Estimates from a network trained on simulations for known or invented materials (not calculations).

| crystal | functional | remark | formation energy per atom [eV atom⁻¹] |
|---|---|---|---|
| a-Si₀.₉₈Li₀.₀₂OxNy (N/(N+O) = 0.16) | ML-r2SCAN+rVV10 | a learned potential made the glass | -2.6 |
| a-Hf₀.₈₃Si₀.₁₇O₂ | ML-r2SCAN+rVV10 | a learned potential made the glass | -3.6 |
| amorphous Hf95Sc5 oxide | ML-r2SCAN+rVV10 | a learned potential made the glass | -3.7 |
| Co₂₂Si₁₄W₅₈Zr₆ amorphous alloy | ML-r²SCAN | a learned potential made the glass | 0.1 |
| a-As₃₂Se₁₅Te₅₃ | ML-r2SCAN+rVV10 | a learned potential made the glass | 0.1 |
| a-Si₀.₇₉La₀.₂₁OxNy (N/(N+O) = 0.47) | ML-r2SCAN+rVV10 | a learned potential made the glass | -2.2 |
| a-Al₀.₆₂Zr₀.₃₃Hf₀.₀₅O₁.₆₉ | ML-r2SCAN+rVV10 | a learned potential made the glass | -3.4 |
| amorphous Pt59Te25Hf16 oxide | ML-r2SCAN+rVV10 | a learned potential made the glass | -1.6 |
| a-Ge₁₆S₄₇Se₃₇ | ML-r2SCAN+rVV10 | a learned potential made the glass | -0.1 |
| a-Zn₀.₃₈Sn₀.₃₂W₀.₁₉Si₀.₁₁O₁.₈₁ | ML-r2SCAN+rVV10 | a learned potential made the glass | -2.0 |
| a-Al₀.₃₃Ti₀.₃₁Hf₀.₂₉Ge₀.₀₇O₁.₈₃₅ | ML-r2SCAN+rVV10 | a learned potential made the glass | -3.3 |
| amorphous As5Se56S39 | ML-r2SCAN+rVV10 | a learned potential made the glass | 0.1 |